Properties predicted by machine learning for possibly hypothetical materials (not simulated directly):

We ran ML-r2SCAN+rVV10 with HSE06 band edges on beryllium selenide (110) (F-43m) with a Cu2SnTe3(010) (Imm2) overlayer (remark: this method failed a lab check) and found that its Ec − EF at the interface is 1.6 eV.
When Ca3Ti2O7(100) (Cmc21) with a nickel disilicide (110) (Fm-3m) overlayer is calculated with ML-r2SCAN+rVV10 with HSE06 band edges (remark: this method failed a lab check), the Ec − EF at the interface is 0.5 eV.
We ran ML-r2SCAN+rVV10 with HSE06 band edges on Ca3SnO(100) (Pm-3m) with a ditantalum boride (101) (I4/mcm) overlayer (remark: this method failed a lab check) and found that its Ec − EF at the interface is 0.6 eV.
When P21/m TaS3(10-2) on P-1 HfZrO4(101) [baddeleyite (-101)] is calculated with ML-r2SCAN+rVV10 with HSE06 band edges (remark: this method failed a lab check), the Ec − EF at the interface is 2.7 eV.
We ran ML-r2SCAN+rVV10 with HSE06 band edges on calcium selenide (100) (Fm-3m) with a Nb2Se(001) (C2/m) overlayer, coincidence cell 2 (remark: this method failed a lab check) and found that its Ec − EF at the interface is 1.1 eV.
When NaScO2(10-14) (R-3m) with a titanium disilicide (111) (Fddd) overlayer is calculated with ML-r2SCAN+rVV10 with HSE06 band edges (remark: this method failed a lab check), the Ec − EF at the interface is 2.2 eV.
We ran ML-r2SCAN+rVV10 with HSE06 band edges on Cmcm YSi(010) on Pnma SrHfO3(010) (remark: this method failed a lab check) and found that its Ec − EF at the interface is 1.1 eV.
When zirconia(100) (Pca21) with an YPt2(110) (Fd-3m) overlayer is calculated with ML-r2SCAN+rVV10 with HSE06 band edges (remark: this method failed a lab check), the Ec − EF at the interface is 1.4 eV.